Machine-learning estimates, not calculations

Compound  Method  Remark  Work of separation W_sep [J/m²]
I4/mmm Pr2O2Te(101) on R-3m Sr2NI(0001)  surrogate r²SCAN+rVV10  -  0.3
Pm-3m Ti3AlC(110) on Fm-3m Cs2ZrCl6(110)  surrogate r²SCAN+rVV10  this method failed a lab check: work of separation  1.1
Fe3Si(100)/Cr(100) junction  surrogate r²SCAN+rVV10  -  4.4
Pt(110)/Ta5B6(010) junction  surrogate r²SCAN+rVV10  -  5.4
NbRu(101)/Zr2Ni(211) junction  surrogate r²SCAN+rVV10  -  4.3
DyH2(110)/Pt5Se4(001) junction  surrogate r²SCAN+rVV10  -  2
TbHg(110)/MnSb(10-10) junction  surrogate r²SCAN+rVV10  -  2
Fe2B(001)/ZrGeO4(001) junction  surrogate r²SCAN+rVV10  this method failed a lab check: work of separation  2
Au(100)/Ba3MgNb2O9(01-11) junction  surrogate r²SCAN+rVV10  this method failed a lab check: work of separation  1
ThIr5(0001)/MgB4(001) junction  surrogate r²SCAN+rVV10  this method failed a lab check: work of separation  4.9
Fm-3m SrS(100) on P-1 Nb2Se9(001)  surrogate r²SCAN+rVV10  -  0.4
LaMg3(111)/ScSi(111) junction  surrogate r²SCAN+rVV10  -  1.8
P63/mmc Hf2S(0001) on Cccm SrGa2Te4(010)  surrogate r²SCAN+rVV10  this method failed a lab check: work of separation  1.7
Ir2P(100)/PrAlO3(01-12) junction  surrogate r²SCAN+rVV10  this method failed a lab check: work of separation  1.9
Sc(0001)/LiCl(001) interface  surrogate r²SCAN+rVV10  this method failed a lab check: a work of adhesion's change between two substrates  0.6
V(110) on In2O3(0001) (corundum structure)  surrogate r²SCAN+rVV10  this method failed a lab check: a work of adhesion's change between two substrates  4.6
SmRh(100)/Ta5Si3(110) junction  surrogate r²SCAN+rVV10  -  5
P42/mnm Ti2N(111) on C2/m TaAs2(20-1)  surrogate r²SCAN+rVV10  -  3.6
Cr(100)/MgO(100) junction  surrogate r²SCAN+rVV10  this method failed a lab check: work of separation  2.2
PdAs2(110)/Fe(110) junction  surrogate r²SCAN+rVV10  -  2.8
Nb2B3(010)/Ga2Te5(101) junction  surrogate r²SCAN+rVV10  this method failed a lab check: work of separation  2.7
BeO(11-20)/Ag2O(110) junction  surrogate r²SCAN+rVV10  -  1.1
Ti5Al2C3(0001)/Pt2Si(112) junction  surrogate r²SCAN+rVV10  -  4.5
Pb(001) on Ta-ended Ta2AlC(0001) (211 MAX structure)  surrogate r²SCAN+rVV10  this method has passed no lab check, and failed one on pairs that react  2.6